## YGa₂O₄ (yttrium gallium oxide) (#15), neutral vacant O site (VO), O-rich growth conditions
ML-r2SCAN meta-GGA results
energy of formation: 4.36 eV

## In₂PSb (#122), neutral vacant P site (VP), P-rich growth conditions
ML-r²SCAN+rVV10 results
energy of formation: 2.59 eV

## BiVO4 (Pnna), neutral O vacancy, O-rich
ML-r2SCAN meta-GGA results
energy of formation: 3.43 eV

## BaInCu2Si12Ni4 (R-3), neutral Ba vacancy, Ba-rich
ML-r2SCAN meta-GGA results
energy of formation: 3.16 eV

## Hf₃TaN₂ (hafnium tantalum nitride) (#164), neutral vacant N site (VN), N-rich growth conditions
ML-r2SCAN meta-GGA results
energy of formation: 3.83 eV

## intermetallic BaCu₅Sn₂ (#71), neutral vacant Ba site (VBa), Ba-rich growth conditions
ML-r2SCAN meta-GGA results
energy of formation: 3.18 eV

## CaIn₂O₄ (calcium indium oxide) (#62), neutral vacant O site (VO), O-rich growth conditions
ML-r2SCAN meta-GGA results
energy of formation: 4.50 eV

## Mn₆OSi (#123), neutral vacant O site (VO), O-rich growth conditions
ML-r2SCAN meta-GGA results
energy of formation: 3.83 eV

## Y₂S₃ (yttrium sulfide) (#62), neutral vacant S site (VS), S-rich growth conditions
ML-r²SCAN+rVV10 results
energy of formation: 3.32 eV

## VCrZn4 (F-43m), neutral Zn vacancy, Zn-rich
ML-r2SCAN meta-GGA results
energy of formation: 1.00 eV

## ScCoGe6 (Pm-3m), neutral Sc vacancy, Sc-rich
ML-r2SCAN meta-GGA results
energy of formation: 1.85 eV

## BaCs2Sb2 (P2/m), neutral Ba vacancy, Ba-rich
ML-r²SCAN+rVV10 results
energy of formation: 3.20 eV

## KTaN₂ (potassium tantalum nitride) (#129), neutral vacant N site (VN), N-rich growth conditions
ML-r²SCAN+rVV10 results
energy of formation: 3.51 eV

## CaGeMoO₅ (#15), neutral vacant Ge site (VGe), Ge-rich growth conditions
ML-r²SCAN+U results
energy of formation: 3.73 eV

## intermetallic Sc₂RhIr (#225), neutral vacant Ir site (VIr), Ir-rich growth conditions
ML-r2SCAN meta-GGA results
energy of formation: 2.28 eV

## Bi₂Y₂S₅ (bismuth yttrium sulfide) (#156), neutral vacant S site (VS), S-rich growth conditions
ML-r²SCAN+rVV10 results
energy of formation: 2.28 eV